Calculated results with some random noise added

| Crystal | Symmetry | System | Functional | Remark | Result |
|---|---|---|---|---|---|
| α-Al2O3 | - | Ga_Al-Ti_Al pair | approximate HSE06 | - | E_C − ε(+1/0) 3.92 eV |
| bulk hexagonal BN | - | C_N-C_N complex | approximate HSE06 | - | CBM-referenced depth of ε(-1/-2) 1.35 eV |
| crystalline InGaZnO4, with Ga and Zn ordered in rows | - | aluminum atom occupying a gallium site paired with a missing gallium atom | approximate HSE06 | the host may rearrange around Al_Ga–v_Ga(0); Al_Ga–v_Ga can rearrange into a lower defect | E_C − ε(0/-2) 0.68 eV |
| bixbyite Y2O3 | - | F at a site normally held by O adjacent to a single Al atom replacing Y | approximate HSE06 | - | +2/+1 level below the conduction band minimum 5.13 eV |
| HfZrO4 | Pc | lanthanum atom occupying a hafnium site next to tungsten in place of one hafnium atom, an ordered alloy | approximate HSE06 | some electrons of La_Hf–W_Hf(-4) may be the host's own; some electrons of La_Hf–W_Hf(-5) may be the host's own; La_Hf–W_Hf(-5) may not be converged | distance of the -4/-5 level below the conduction band 0.2 eV |
| polar orthorhombic HfO2 | - | nearest-neighbor pair of Ta substituting for Hf and Si substituting for Hf | approximate HSE06 | - | depth of the +1/-1 level below the CBM 1.12 eV |
| diamond | - | nearest-neighbour pair of a vacancy on the C sublattice and N substituting for C | approximate HSE06 | - | ε(0/-1) measured down from the conduction band edge 2.57 eV |
| cubic GaP | - | Mg_Ga-Zn_Ga complex | approximate HSE06 | - | distance of the -1/-2 level below the conduction band 1.33 eV |